Estimates for ideal, clean interfaces

ML-estimated r2SCAN+rVV10 gives Cmcm TaB(010) on Fm-3m Th(110) a work of separation of 3.75 J m-2. ML-estimated r2SCAN+rVV10 predicts that Imm2 Cu2SnTe3(010) on I4/m Ti5Te4(110) has a work of separation of 0.48 J m-2. ML-estimated r2SCAN+rVV10 predicts that ZrB12(100) on YbIn(100) has a work of separation of 2.95 J m-2. ML-estimated r2SCAN+rVV10 predicts that I4/mcm Ta2Ni(110) on P3121 Se(10-10) (remark: this method failed a lab check: work of separation) has a work of separation of 4.34 J m-2. ML-estimated r2SCAN+rVV10 gives TiAl3(001) on NaHF2(01-12) (remark: this method failed a lab check: work of separation) a work of separation of 0.74 J m-2. ML-estimated r2SCAN+rVV10 predicts that Zr5Si3(10-11) on Au(110) has a work of separation of 3.59 J m-2. ML-estimated r2SCAN+rVV10 predicts that WSi2(110) on SrZnF4(001) (remark: this method failed a lab check: work of separation) has a work of separation of 1.1 J m-2. ML-estimated r2SCAN+rVV10 predicts that a film of Sn(100) on IrO2(101) (remark: this method has passed no lab check, and failed one on pairs that react) has a work of separation of 2.09 J m-2.